Estimates, from a fitted model

Each compound, then its ML-estimated band gap [electronvolts]
Sn0.59Sr0.41S: 1.78
In0.9Co0.1PO4: 4.15
RbEuCl3: 3.05
Sn0.9Ge0.1Se: 0.84
Cu4Sm4Rb2S9: 1.87
Fe2Sr3Ge3S12: 1.88
Ca0.04Sr0.96HfN2: 1.75
TlAlCs2F6: 6.37
Ge0.15Pb0.85Se: 0.26
Si0.99S0.01: 1.20
tetragonal CuGa0.96In0.04S2 (I-42d): 2.40
RbAsS2: 2.41
Cs2Sn3HgSe7.52S0.48: 1.94
KGd2Cu0.92Ag0.08S4: 2.02
NaNbS2O7: 3.52
Ho2Li2SiS6: 3.30
CsBaSbS4: 2.74
KAl0.47Te1.53O6: 2.57
ZnEu2Si2S6O: 2.60
KAl3Se5: 3.45
As0.15N0.85: 4.24
Nb2Ti2Nd2K2O13: 3.33
CeCl27Mn3Na18: 4.66
CoRhO3: 1.15
Zn1.04Cu2.03Si0.279Sn0.031Ge0.66Se4: 1.47
Mn0.2Zn0.8GeN2: 2.83
CsYZnS3 (Cmcm): 3.34
CoI1.8N0.2O6: 3.41
KAs0.3Sb0.7P2S6: 2.73
Tl4Ta2O11: 2.41
BaZnSiS3.96Se0.04: 4.14
Ag2InGaS1.6Te2.4: 1.47